Estimated by a model fitted to DFT

According to estimated r2SCAN+rVV10, CdAs2O6(10-10) [P-31m]/BaSe(100) [Fm-3m] has an interfacial work of separation of 0.85 J/m². According to estimated r2SCAN+rVV10, Sr3SnO(100) [Pm-3m]/SiO2(001) [P4_12_12] (remark: this method failed a lab check: work of separation) has an interfacial work of separation of 2.9 J/m². According to estimated r2SCAN+rVV10, K2PdCl4(001) [P4/mmm]/PbS(110) [Fm-3m] has an interfacial work of separation of 0.37 J/m². At the estimated r2SCAN+rVV10 level, SrSn2As2(0001) [R-3m]/Y2BiO2(101) [I4/mmm] shows an interfacial work of separation of 0.62 J/m². According to estimated r2SCAN+rVV10, SrAg5(10-10) [P6/mmm]/Li(110) [Im-3m] has an interfacial work of separation of 1.62 J/m². At the estimated r2SCAN+rVV10 level, Be(0001) [P6_3/mmc]/WP2(111) [Cmc2_1] shows an interfacial work of separation of 2.49 J/m². According to estimated r2SCAN+rVV10, Pm-3m MgAg(100) on R-3c AlF3(10-14) (remark: this method failed a lab check: work of separation) has an interfacial work of separation of 0.76 J/m². According to estimated r2SCAN+rVV10, P6/mmm ScB2(0001) on Fm-3m InTe(110) has an interfacial work of separation of 2.34 J/m². According to estimated r2SCAN+rVV10, Cu2SiSe3(010) [Cc]/K2SiF6(110) [Fm-3m] has an interfacial work of separation of 0.32 J/m². At the estimated r2SCAN+rVV10 level, I4/mmm HfH2(101) on Fm-3m Au(100) shows an interfacial work of separation of 2.89 J/m². According to estimated r2SCAN+rVV10, ZrN(100) [Fm-3m]/Ga2Se3(010) [Cc] (remark: this method failed a lab check: work of separation) has an interfacial work of separation of 1.36 J/m². At the estimated r2SCAN+rVV10 level, Fd-3m MgAl2O4(110) on Fm-3m RbI(110) shows an interfacial work of separation of 0.42 J/m². At the estimated r2SCAN+rVV10 level, Pnma Cr3C2(100) on I-4 ZnAl2Se4(100) (remark: this method failed a lab check: work of separation) shows an interfacial work of separation of 1.7 J/m². At the estimated r2SCAN+rVV10 level, AuSn4(001) [Ccce]/AuZn(100) [Pm-3m] shows an interfacial work of separation of 1.45 J/m². According to estimated r2SCAN+rVV10, Cr(110)/polar orthorhombic hafnia-type HfO2(110) (remark: this method failed a lab check: a work of adhesion's change between two substrates) has an interfacial work of separation of 2.32 J/m². At the estimated r2SCAN+rVV10 level, Nb(110) [Im-3m]/Pt2Si3(0001) [P6_3/mmc] shows an interfacial work of separation of 3.76 J/m².